Estimates, from a fitted model

For each compound: ML-estimated incompressibility [GPa]; ML-estimated enthalpy of formation [eV atom⁻¹]; ML-estimated volume per atom [Å³ per atom]
EuPd3P0.032B0.288 128, -0.67, 16.90
Ta0.58W0.42B 330, -0.68, 10.72
Ba2CaCu2(PrO4)2 105, -2.72, 14.59
CsCS0.8Cl0.2N [Pnma, No. 62] 13.9, -0.56, 26.2
OsV3 247, -0.35, 13.68
TcB0.2O1.8 215, -1.68, 10.32
NaSrMg2Cl7 [Fd-3m] 31.1, -2.36, 24.1
Rh3Mg13 61, -0.26, 19.63
Li0.06NbAg0.94O3 150, -2.10, 12.20
Ti2AlC0.31N0.69 165, -1.08, 13.19
Fe11Ge8 129, -0.13, 13.22
CoLa2O6Pd 157, -2.46, 12.21
scandium dioxide 197, -3.31, 10.66
Zn3EuSe4 49.7, -1.20, 24.4
BeGeI2Br4 11.7, -0.72, 34.2
Pt2PdSrS6 56, -0.72, 20.5
SnGaZr [Cmcm, No. 63] 93, -0.59, 20.3
RuNbZrC 220, -0.65, 14.45
iridium(III) selenide 133, -0.37, 18.23
GaLi3H6 23.9, -0.22, 9.34
cobalt metastannate 178, -1.69, 11.24
LiYP2O7 78, -3.01, 12.41
FeHoO 134, -1.96, 14.29
Ta2BS 235, -0.93, 13.77